Rough figures, taken from calculations and perturbed at random

Calculations on F on O's site next to In on Sn's site in rutile SnO2 (space group P42/mnm) with approximate DFT-HSE06 yield a binding energy (positive if they attract) (between neutral defects) of 3.72 eV.